cubic CCoSi2Ti3 in #227 by ML-r2SCAN meta-GGA → spin polarisation at Fermi level 1 %
hexagonal intermetallic Y3Zn7Sn3 in #176 by ML-r2SCAN meta-GGA → interband ε2 (2 eV) 28.6
KF (100) grown on Ca3SiO (100) by ML-r2SCAN+rVV10 with HSE06 band edges → conduction offset (film less substrate) 0.45 eV
hexagonal Co2Er2Ir6RhTa4 in #191 by ML-r2SCAN meta-GGA → permittivity at 633 nm (ε2) 23.9
trigonal In36PtSe18Te17 in #156 by ML-r2SCAN+rVV10 → Young's modulus 34.2 GPa
Ba2Rh6P3 in P-62m by ML-r2SCAN meta-GGA → universal anisotropy index 0.30
tetragonal manganese gallium antimonide (MnGaSb) in #129 by ML-r2SCAN meta-GGA → permittivity at 633 nm (ε2) 23.9
Ta2Si (101)/HfB12 (110) by ML-r2SCAN+rVV10 → contact potential -1.15 eV
Sn3Se2S in Immm by ML-r2SCAN+rVV10 → reflectance (450 nm) 65.6 %
Na2BaTe2 in P-3m1, Na on Ba's site, in the growth that favours it most by ML-r2SCAN+rVV10 with HSE06 band edges (remark: further charges may be stable) → formation energy with Fermi level at valence band top (charge +2) 1.20 eV
trigonal magnesium zinc oxide (Mg2ZnO3) in #164, manganese in an interstitial position (Mn_i) by ML-r2SCAN, against HSE06's band edges → defect's deepest level, from the nearer band edge 2.12 eV
orthorhombic rubidium lead molybdenum oxide (Rb2PbMo2O8) in #63 by ML-r2SCAN meta-GGA → electron density of states mass 4.1 m_e